Rough figures, taken from calculations and perturbed at random.

Question: For Fe substituting for Ga or In at the In$_{0.25}$Ga$_{0.75}$As/GaAs(001) interface (areal density 1.56 × 10¹⁴ cm⁻²), what is the segregation energy E$_{seg}$ from the In$_{0.25}$Ga$_{0.75}$As interior in approximate r²SCAN? Answer: -0.04 eV.
For reference, the approximate r²SCAN impurity energy at the interface relative to the Si interior for nitrogen substituted for germanium or silicon at the interface of Si$_{0.5}$Ge$_{0.5}$ grown on Si(111) (areal density 1.95 × 10¹⁴ cm⁻²) (remark: another sort of site lies lower; the alloy is an ordered stand-in) is about -0.12 eV.
In approximate r²SCAN, the segregation energy E$_{seg}$ from the GaSb interior associated with the InAs/GaSb(001) heterojunction with an interfacial Ge_Ga defect (areal density 1.33 × 10¹⁴ cm⁻²) is about -0.02 eV.
Entry for the InAs/GaSb(001) heterojunction with an interfacial Si_Ga defect (areal density 1.33 × 10¹⁴ cm⁻²): approximate r²SCAN segregation energy E$_{seg}$ from the GaSb interior = -0.11 eV.
Our approximate r²SCAN estimate of the segregation energy E$_{seg}$ from the Al$_{0.5}$Ga$_{0.5}$As interior for P in place of As at the interface of Al0.5Ga0.5As on GaAs(001) (1.56×10¹⁴ per cm²) is about 0.05 eV.
Result for Ge substituting for Al or Ga at the Al$_{0.25}$Ga$_{0.75}$As/GaAs(001) interface (areal density 1.56 × 10¹⁴ cm⁻²), approximate HSE level, segregation energy E$_{seg}$ from the Al$_{0.25}$Ga$_{0.75}$As interior: -0.01 eV.
Within approximate r²SCAN, the impurity energy at the interface relative to the Ge interior for an interfacial C_Ge or C_Si defect in the Ge/Si(110) heterostructure (areal density 1.59 × 10¹⁴ cm⁻²) comes to about -0.25 eV.
In the approximate HSE description of the fluorine interstitial defect at the interface formed by Si$_{0.5}$Ge$_{0.5}$ on the (001) face of silicon (areal density 1.69 × 10¹⁴ cm⁻²) (remark: the alloy is an ordered stand-in), the segregation energy E$_{seg}$ from the Si$_{0.5}$Ge$_{0.5}$ interior is about -0.1 eV.
